Estimated by a model fitted to DFT

Calculations on Im-3m Na(100) on Pm-3m NbRh3(100) with surrogate r2SCAN+rVV10 yield a work per unit area to separate the interface into two free surfaces of 1.64 J m⁻².
Calculations on P63/mmc V2GaC(0001) on P-3m1 PtSe2(0001) with surrogate r2SCAN+rVV10 yield a work per unit area to separate the interface into two free surfaces of 2.51 J m⁻².
With surrogate r2SCAN+rVV10, we obtain for R-3m Ba3V2O8(01-12) on Pnma SrCO3(001) a work per unit area to separate the interface into two free surfaces of 0.85 J m⁻².
Calculations on GdVO$_{4}$ (110) deposited on hexagonal GaN (10$\bar{1}$0) with surrogate r2SCAN+rVV10 yield a work per unit area to separate the interface into two free surfaces of 1.11 J m⁻².
With surrogate r2SCAN+rVV10, we obtain for Ti$_{2}$AlN (0001) deposited on NbB$_{2}$ (10$\bar{1}$1) a work per unit area to separate the interface into two free surfaces of 4.64 J m⁻².
Calculations on Fm-3m Ac(111) on P-62m CaAgAs(0001) with surrogate r2SCAN+rVV10 (remark: this method failed a lab check: work of separation) yield a work per unit area to separate the interface into two free surfaces of 1.04 J m⁻².
Calculations on Ta$_{5}$B$_{6}$ (111) deposited on LaOCl (001) with surrogate r2SCAN+rVV10 (remark: this method failed a lab check: work of separation) yield a work per unit area to separate the interface into two free surfaces of 0.72 J m⁻².
With surrogate r2SCAN+rVV10, we obtain for Bi$_{2}$Ru$_{2}$O$_{7}$ (111) deposited on PtSe$_{2}$ (0001) a work per unit area to separate the interface into two free surfaces of 0.9 J m⁻².
With surrogate r2SCAN+rVV10, we obtain for P-62m TaN(10-11) on Fd-3m LaRh2(110) a work per unit area to separate the interface into two free surfaces of 3.17 J m⁻².
With surrogate r2SCAN+rVV10, we obtain for PtSn (10$\bar{1}$1) deposited on AgInS$_{2}$ (110) (remark: this method failed a lab check: work of separation) a work per unit area to separate the interface into two free surfaces of 1.31 J m⁻².
Calculations on Pnma CaTiO3(001) on Fd-3m MgSc2S4(110) with surrogate r2SCAN+rVV10 yield a work per unit area to separate the interface into two free surfaces of 0.9 J m⁻².
With surrogate r2SCAN+rVV10, we obtain for AlTi$_{4}$N$_{3}$ (0001) deposited on Co$_{2}$FeGa (100) a work per unit area to separate the interface into two free surfaces of 4.77 J m⁻².
With surrogate r2SCAN+rVV10, we obtain for TbMg (110) deposited on trigonal SiO$_{2}$ (10$\bar{1}$0) (remark: this method failed a lab check: work of separation) a work per unit area to separate the interface into two free surfaces of 3.41 J m⁻².
With surrogate r2SCAN+rVV10, we obtain for monoclinic ZrO$_{2}$ (11$\bar{1}$) deposited on RuAl$_{2}$ (111) a work per unit area to separate the interface into two free surfaces of 1.82 J m⁻².
With surrogate r2SCAN+rVV10, we obtain for Ti$_{2}$AlC (0001) deposited on Cu$_{3}$Au (100) a work per unit area to separate the interface into two free surfaces of 4.38 J m⁻².
With surrogate r2SCAN+rVV10, we obtain for TaNi$_{3}$ (100) deposited on TaSi$_{2}$ (10$\bar{1}$1) a work per unit area to separate the interface into two free surfaces of 4.25 J m⁻².